formula; space group; theory; result
Ba10La5CuGe12Pd2; P4/mmm; ML-r²SCAN; predicted electronic band gap 0.0 eV
C6H16ClN; P31c; ML-HSE06; predicted electronic band gap 7.1 eV
Zr(0001) on ZrO2-ended BaZrO3(001) (cubic perovskite structure); -; ML-r²SCAN+rVV10 with HSE06 band edges; n-type barrier height 0.6 eV
LaGaTe3; Pmn21; ML-r²SCAN+rVV10; lattice contribution to the thermal conductivity at 300 K (directional average, single isotope per element, r2SCAN + BTE) 1.3 W m-1 K-1